formula & symmetry & method & enthalpy of formation [eV/atom] \\
\hline
Pd$_9$CuMg$_2$ & No. 123 & ML-r²SCAN & -0.33 \\
Al7Zn3Cu3AsRu & P4mm & ML-r²SCAN & -0.21 \\
Lu$_3$NiRh$_2$ & No. 123 & ML-r²SCAN & -0.82 \\
Fr$_2$Mg$_3$BiAs$_2$P$_4$ & No. 2 & ML-r2SCAN+rVV10 & -0.51 \\